Rough figures, taken from calculations and perturbed at random.

Checked the approximate HSE06 binding energy (positive = bound) for neutral pair from neutral constituents for a Sn_Ga-Cu_Ga pair in GaAs and got about 1.34 eV.
With the approximate r2SCAN (Ansatz, relaxing) functional, the GB segregation energy E_seg per defect for a Σ7(123) grain boundary in W with C in hole 1 works out to about -1.73 eV.
Evaluating the binding energy (positive = bound) for Zr_Al^{+} + H_i^{-} -> (Zr_Al–H_i)^{0} for Zr on Al's site next to interstitial H in wurtzite AlN (P63mc) with approximate PBE0 gives 1.00 eV.
The ΔEm for migration in the (0 0 1) plane that approximate r2SCAN assigns to diffusion of oxygen-site sulfur via oxygen vacancies in ZnO (q=0) (remark: In r2SCAN, at the highest saddle, a mostly filled level lies 0.18 eV above the host's conduction edge, so with that method's gap the defect may not hold this charge there) is about 2.84 eV.
Question: For In0.4375Al0.5625As/GaAs on GaAs(001), what is the CBO (second layer − the first layer) in approximate HSE06 with spin–orbit coupling? Answer: about -0.18 eV.
The entry for a Zn_Al-Ti_Al pair in AlN records the approximate HSE06 binding energy (positive = bound) for p-type limit, EF = Ev as 0.20 eV.
System: Pb_Ge or Pb_Si at the Si0.75Ge0.25/Si(001) interface (1.69×10¹⁴ per cm²) (remark: the alloy is an ordered stand-in); functional: approximate HSE06; band offset shift (Si0.75Ge0.25 − Si): about 0.0 eV.
The (0/−) defect level below the bottom of the conduction band obtained with approximate HSE06 for a Mn_Ga-Cd_Ga pair in GaN is 1.33 eV.
The predicted ΔEm for 3D migration for diffusion of interstitial nitrogen in Al2O3 (R-3c, corundum, q=-3), using approximate HSE06, is 2.9 eV.
For a C_i-Ge_C pair in C (Fd-3m), the binding energy (positive = bound) for neutral pair from neutral constituents at the approximate HSE06 level of theory is 1.5 eV.
The approximate r2SCAN+rVV10 functional places the interfacial work of separation for cubic ScPd3 (100) grown on monoclinic Co2Al9 (001) at about 5.3 J m-2.
Based on approximate r2SCAN, the ΔEm for 3D migration for diffusion of interstitial carbon in Al2O3 (R-3c, corundum, q=-2) is estimated at about 2.55 eV.
Modelling the 1L WS2–amorphous BO0.6N0.6 interface (remark: a learned potential made the glass; this method failed its lab check) with approximate r2SCAN with hybrid band edges, one finds that the hole tunneling barrier is 2.24 eV.
Within approximate r2SCAN+rVV10, the interfacial work of separation for Fm-3m Li2Se(110) on Cm InGa3N4(010) [wurtzite (11-20)] comes to about 1.14 J m-2.
System: diffusion of interstitial iron in Al2O3 (C2/m, θ-phase, q=+1, unpaired electrons: 3); functional: approximate r2SCAN; 3D migration energy Em (upper bound): 3.0 eV.
Note that the approximate r2SCAN+rVV10 with HSE06 band edges CBO (film − the substrate) for trigonal CaO2H2 (0001) on top of cubic YNiBi (110) is about 0.73 eV.
Next is a S_C-Al_C pair in diamond (C), where approximate r2SCAN puts the lowest energy found at a separation of 2.95 Å relative to the nearest-neighbor pair (charge state +1) at about 0.60 eV.
The ΔΦBn that approximate HSE06 with spin–orbit coupling assigns to As for Si in the film (site 23, with 7 Ti and 2 Si as neighbours) at a contact of amorphous Ti0.50Si0.50 on Si, wide sample 7 is -0.07 eV.
